Throughout this document, values are a machine-learned model's estimates of what the named functional would produce, not calculations or measurements. Some random noise has been added.

At the estimated r2SCAN level, the relaxed separation work for Au(001) in contact with Y2SiO5(-111) (X2 oxyorthosilicate structure) across an interface containing a sheet density of 9.2e14 B atoms per cm² (remark: not checked against measurements) is about 1.3 J/m².
The segregation energy (dopant energy at the best interface site minus that inside the semiconductor) obtained with estimated r2SCAN for substitutional Be located at the Ge(110)/NbGe2 boundary (remark: an idealized interface) is -0.5 eV.
When a cluster of two Se and two Sb substituted next to a vacancy in Si is treated with estimated HSE06, the vacancy-dopant cluster binding energy (amount by which the neutral cluster lies below all its isolated neutral parts) is about 8.3 eV.
In estimated HSE06, the attachment energy (one extra neutral interstitial joining a neutral cluster, positive if bound) associated with the Pd_i defect held at a dopant-vacancy complex of composition In3V in Ge is 2.1 eV.
System: one F atom in an interstitial position and a single Sc atom replacing Si on neighbouring sites in SiGe, ordered as zinc blende (the real alloy is random); functional: estimated HSE06; binding energy (energy released when two neutral defects form a neutral pair): about 1.4 eV.
For the interface segregation energy (lowest-energy interface site minus semiconductor bulk site) of an extra S atom between lattice sites at the junction of amorphous PrYO3 and Ge(001) (remark: an idealized interface; a learned potential made the glass), estimated r2SCAN yields -3.1 eV.
Evaluating the interface segregation energy (referenced to the dopant inside the semiconductor, negative if the best interface site attracts it) for N substituting for Ge located at the Ge(110)/IrGe boundary (remark: an idealized interface) with estimated r2SCAN gives -0.8 eV.
For the TiAl(101)/polar orthorhombic hafnia-type HfO2(110) junction incorporating 4.8e14 atoms/cm² of Ti (remark: not checked against measurements), we find the estimated r2SCAN relaxed work of separation (impurity left on the energetically preferred surface) to be 2.3 J/m2.
The estimated HSE06 data give the defect binding energy (pair and separate parts all uncharged, positive means bound) for Na at an interstitial site and one B atom in place of a host Ge atom side by side in germanium as 1.0 eV.
Within estimated HSE06, the pairing energy (isolated neutral defects minus neutral pair, positive if bound) for an adsorbed Pd atom adjacent to one Bi atom in place of a host W atom in monolayer WSe2 comes to 2.21 eV.
In the case of Mg(0001) on Sc2O3(110) (bixbyite structure) with Cl at a coverage of 0.40 ML where the two meet (remark: this method failed a lab check: a work of adhesion's change between two substrates), the film-substrate work of separation (including relaxation, with the impurity remaining on the surface where it is more stable) from estimated r2SCAN+rVV10 is 0.97 J/m2.
Note on the Zn_Si substitutional defect at the plane of contact between Rh (fcc) and SiGe(001) (remark: an idealized interface): interface segregation energy with estimated r2SCAN is -0.70 eV.
For Sr(111) on Ta-ended ε-Fe2N-type Ta2N(10-11) with 11.3 atoms/nm² of Si where the two meet (remark: not checked against measurements), the film-substrate work of separation (including relaxation, with the impurity remaining on the surface where it is more stable) at the estimated r2SCAN level of theory is 2.2 J/m2.
For the S_Ge substitutional defect at the interface that Ge(110) forms with NiSi (remark: an idealized interface), the segregation energy (minimum dopant energy over interface sites minus its energy within the semiconductor) expected from estimated r2SCAN is about -2.6 eV.
Method: estimated HSE06; property: pairwise binding energy; structure: a complex of the Ru adatom and Sn occupying one W site at nearest-neighbour separation in monolayer WSe2 (remark: all defects neutral); value: about 3.02 eV.
Estimated defect-defect binding energy for a vacancy left by a missing S atom with Pt occupying one Zn site as its nearest neighbour in ZnS (F-43m) (remark: all defects neutral) (estimated HSE06): about 2.3 eV.
With estimated r2SCAN+rVV10, the work of separation (relaxed, with the impurity staying on whichever surface gives the lower energy) for an interface holding C at 0.17 monolayer coverage between Tl(0001) and α-cristobalite-type SiO2(001) (remark: this method failed a lab check: a work of adhesion's change between two substrates) is about 1.0 J/m².
This section concerns the Nb_i defect added to the vacancy-dopant cluster CV in germanium, whose attachment energy (one extra neutral interstitial joining a neutral cluster, positive if bound) in estimated HSE06 is about 4.35 eV.
